Surrogate-model predictions

Formula	Symmetry	System	Theory	Remark	Result
4H-SiC	-	substitutional Ga on the C site and the Mg-on-Si substitution on neighbouring sites	estimated HSE06	-	E_B (neutral) 2.14 eV
cuprite Cu2O	-	Co in interstitial configuration in charge state 0	ML-predicted r2SCAN	-	migration enthalpy 0.51 eV
h-BN	-	nearest-neighbor pair of Y in place of one B atom and substitutional Nb on the B sublattice	estimated HSE06	shallow levels aren't counted	E(0/-1) − E_VBM 4.76 eV
o-HfO2	Pca21	Mn_Hf-Si_Hf pair	ML-HSE06	-	pair binding energy at total charge -3 0.53 eV
diamond (C)	-	Cl on C's site next to Mg on C's site	ML-estimated HSE06	shallow levels aren't counted	energy of the +1/0 transition above the valence band top 2.72 eV
β-Ga2O3	C2/m	Y on the Ga site next to a Ga_i interstitial	ML-estimated HSE06	-	charge-neutral pair binding energy 0.23 eV
Ge	-	Co(i) in the 0 charge state, diamond-cubic	estimated r2SCAN	-	migration barrier 0.18 eV
fluorite CaF2	-	complex of substitutional C on the F site and the As-on-Ca substitution at nearest-neighbour separation	surrogate HSE06	-	binding energy (positive if they attract) (As_Ca(+1) + C_F(+1) → As_Ca–C_F(+2)) 3.49 eV
diamond cubic Si	Fd-3m	Mn_i-Mn_i pair	estimated HSE06	shallow levels aren't counted	thermodynamic charge transition level (+2/+1) from the valence band 0.69 eV
Al2O3	-	mobile interstitial As carrying total charge +3, corundum	ML-HSE06	-	diffusion barrier 3.13 eV
argutite (GeO2)	-	Hf_Ge-Zr_Ge complex	ML-predicted HSE06	-	neutral-state association energy 0.1 eV
ZnSe	-	Hf in interstitial configuration in the +2 charge state, zinc-blende	ML-estimated r2SCAN	-	migration barrier 1.26 eV
TiO2	-	Mn atom at an interstitial site with charge +2, rutile	surrogate r2SCAN	-	migration barrier 0.76 eV
wurtzite AlN	-	Ca in place of one Al atom next to a C_i interstitial	surrogate HSE06	-	reaction energy gain for Ca_Al(-1) + C_i(0) → Ca_Al–C_i(-1) 0.63 eV
Y3Al5O12	Ia-3d	interstitial Mo in charge state +1, garnet	ML-estimated r2SCAN	-	energy barrier for diffusion (excluding formation) 1.04 eV
hexagonal La2O3	-	first-neighbour pair formed by substitutional Sn on the La site and one Sc atom in place of a host La atom	ML-HSE06	-	binding energy of the neutral pair 0.14 eV